orthorhombic Sc6AlY5 (Immm) was studied in ML-r2SCAN, where its Poisson ratio equals 0.248.

Within ML-r2SCAN, rhombohedral Rh3Mg3Si (R-3m) is found to have a Poisson ratio of 0.266.

Within ML-r2SCAN, V2ReC (P63/mmc) is found to have a Poisson ratio of 0.273.

Sc6Co2Sb (Immm) was studied in ML-r2SCAN, where its Poisson ratio equals 0.283.

Within ML-r2SCAN, orthorhombic Mg2LaCa5Si5 (Pmmm) is found to have a Poisson ratio of 0.196.

orthorhombic Y2SrS4 (Pnma) was studied in ML-r²SCAN+rVV10, where its Poisson ratio equals 0.270.

trigonal PtZnSbO6 (P-31c) was studied in ML-r2SCAN, where its Poisson ratio equals 0.332.

Within ML-r²SCAN+rVV10, triclinic Ga2MnTeSe3 (P1) is found to have a Poisson ratio of 0.274.